Values estimated by a neural network for materials that may not exist.

Sc₂Al₆CuNi₂Ir₃ (space group #129) | ML-r²SCAN | resistivity times mean free path: 15.5 ×10⁻¹⁶ Ω m²
amorphous Hf44Al29La27 oxynitride with 14% N | ML-r2SCAN+rVV10 (remark: a learned potential made the glass) | mean coordination of the cations: 5.78
melt-quenched amorphous IGTO (In:Ga:Sn = 59:24:17) | ML-r2SCAN+rVV10 (remark: a learned potential made the glass) | mean coordination of the cations: 5.46
PbUTe2O8 (space group P21/c) | ML-r2SCAN + spin-orbit coupling | valence spin splitting coefficient α: 0.0000 eV Å
β-Ga₂O₃(001) covered by V₃Pd | ML-r2SCAN with HSE06 band edges (remark: this method failed a lab check) | hole barrier: 4.20 eV
Ti₂Co₂NiC (space group #194) | ML-r²SCAN | reflectance (550 nm): 55.3 %
Pd5Au3InSn (space group C2/m) | ML-r²SCAN | absorption of a small sphere in water (400 to 700 nm): 23.3 μm²/μm³
CsScSe₂O₅F₂ (space group #10), at 300 K | ML-r²SCAN | heat capacity weighted anharmonic linewidth percent of frequency: 5.15